# Output of a DFT surrogate for possibly hypothetical materials (not first-principles results)

ScN4C4 (space group I4/m); ML-r2SCAN; ΔH$_f$: -0.08 eV/atom
Ca4La2Sb3O2 (space group I4/mmm); ML-r2SCAN+rVV10; ΔH$_f$: -2.04 eV/atom
amorphous HfO$_2$ with an Al$_3$Y metal gate; ML-r2SCAN (remark: a learned potential made the glass; this method failed a lab check); effective workfunction Φ$_{eff}$: 3.42 eV
CaHf$_3$In$_5$Sn$_6$Pd$_3$ (space group Pnma), In interstitial migration, path: the easiest; ML-r2SCAN on a learned potential's paths; migration energy: 0.45 eV
amorphous Ge$_{78}$S$_{10}$Ga$_7$As$_5$; an ML model of a learned potential; mass density: 4.71 g/cm³
amorphous S$_{48}$As$_{40}$Se$_{12}$; an ML model of a learned potential; mass density: 3.25 g/cm³
WMo$_4$TcC$_6$ (space group P$\bar{6}$2m); ML-r2SCAN; B$_0$: 366 GPa
Pt(001) on Li2O(111) (antifluorite structure); ML-r2SCAN+rVV10 with HSE06 band edges; n-type Schottky barrier: 4.66 eV
Na$_3$CoO$_3$ (space group P4$_2$/mnm), (301) face; ML-r2SCAN; γ$_{surf}$: 0.65 J/m^2
Ca2SiVO6 (space group P21/c); ML-r2SCAN+U; B$_0$: 200 GPa
junction between InAsSb (Sb content 6.25%) and ZnMgSe (Zn content 12.5%) on GaSb(001); ML-HSE06 + spin-orbit coupling (remark: this method failed a lab check); conduction band offset (Zn$_{0.125}$Mg$_{0.875}$Se relative to InAs$_{0.9375}$Sb$_{0.0625}$): 1.25 eV
cubic KCl(110)/antifluorite Mg$_2$Si(110); ML-r2SCAN+rVV10 (remark: this method failed a lab check); W$_{sep}$: 0.60 J/m^2
Ho2Cd3In3PoAs3S5 (space group Pca21); ML-r2SCAN and r2SCAN+rVV10; ion-clamped dielectric constant: 8.8
Pd$_4$Pt$_3$P$_2$ (space group P$\bar{1}$), P_Pt + Pt_P antisite pair, charge: 0; ML-r2SCAN; formation energy of a pair of neighbouring anti-site defects: 2.10 eV
CuPd(110) on a Mo-ended Mo$_2$B(001) substrate; ML-r2SCAN+rVV10 (remark: this method failed a lab check); W$_{sep}$: 4.53 J/m^2
amorphous S$_{76}$Ga$_{14}$Si$_{10}$; ML-r2SCAN+D3 (remark: a learned potential made the glass); estimated band gap excluding tail states: 1.99 eV
titanium (space group P6$_3$/mmc), W at infinite dilution; ML-r2SCAN; E$_{sol}$ relative to the pure solute element: 0.75 eV
amorphous HfO$_2$ with a RuLa metal gate, with 4.5 O/nm² at the interface; ML-r2SCAN (remark: a learned potential made the glass; this method failed a lab check); effective workfunction Φ$_{eff}$: 3.41 eV
junction between InGaAs (In content 68.75%) and AlSb on GaAs(001); ML-HSE06 + spin-orbit coupling (remark: this method failed a lab check); conduction band offset (AlSb relative to In$_{0.6875}$Ga$_{0.3125}$As): 0.51 eV
junction between AlGaSb (Al content 18.75%) and AlPSb (Sb content 62.5%) on InP(001); ML-HSE06 + spin-orbit coupling (remark: this method failed a lab check); conduction band offset (AlP$_{0.375}$Sb$_{0.625}$ relative to Al$_{0.1875}$Ga$_{0.8125}$Sb): -0.20 eV
barium thorate (space group R$\bar{3}$c); ML-r2SCAN; shear modulus: 51 GPa
BeHgZr$_2$P$_4$ (space group I$\bar{4}$); ML-r2SCANh (remark: without LO-TO splitting); ω$_{max}$(Γ): 483 cm⁻¹
P63/mmc AlTi4N3(0001) on C2/m Ni3Sn4(100); ML-r2SCAN+rVV10 (remark: this method failed a lab check); W$_{sep}$: 3.95 J/m^2
amorphous La$_2$O$_3$-HfO$_2$-TiO$_2$ (28.4 mol% HfO$_2$ and 22.4 mol% TiO$_2$, balance La$_2$O$_3$); ML-r2SCAN with HSE06's shift (remark: a learned potential made the glass; this method failed a lab check); estimated optical band gap (Tauc): 4.72 eV